Q: What does ML-DFT (r2SCAN) give for In2PtSi2 [C2/m]?
A: The rms Fermi velocity is 8.2 ×10⁵ m/s.